compound	space group	method	result
Li3ScHfO5	P-1	ML-r2SCAN meta-GGA	effective hole mass 2.28 m₀
Cd3PI3	Pm	ML-r2SCAN+rVV10	effective hole mass 0.69 m₀
CrW2SO12	P1, No. 1	ML-r2SCAN meta-GGA	effective hole mass 6.0 m₀
AlSbO3	R3m, No. 160	ML-r2SCAN meta-GGA	effective hole mass 1.33 m₀
K4Zn7Sb7I2Br7O15	R-3, No. 148	ML-r2SCAN+rVV10, averaged at 300 K	average hole effective mass 3.7 m₀
ZrSnF6	R-3, No. 148	ML-r2SCAN meta-GGA	effective hole mass 1.48 m₀
CaCr2HfO6	R3	ML-r2SCAN+U	effective hole mass 8.9 m₀
AgGeF5	P4/ncc	ML-r2SCAN meta-GGA	effective hole mass 10.6 m₀
Ag4MnSi2S7	Cc, No. 9	ML-r2SCAN meta-GGA	effective hole mass 3.05 m₀
In2S5	Cc, No. 9	ML-r2SCAN+rVV10	effective hole mass 2.12 m₀
FrDyP4O12	P21	ML-r2SCAN meta-GGA	effective hole mass 15.5 m₀
Li3RhH6	Pn-3, No. 201	ML-r2SCAN meta-GGA	effective hole mass 2.83 m₀
(NH4)2TiCl6	P2_1/c, No. 14	ML-r2SCAN+rVV10	effective hole mass 4.4 m₀
C12H18BrSbO3	P21	ML-r2SCAN+rVV10	effective hole mass 8.6 m₀
Na3K3CdF8	R-3m, No. 166	ML-r2SCAN meta-GGA	effective hole mass 12.7 m₀
Na2UO4	Pbam, No. 55	ML-r2SCAN+rVV10	effective hole mass 3.8 m₀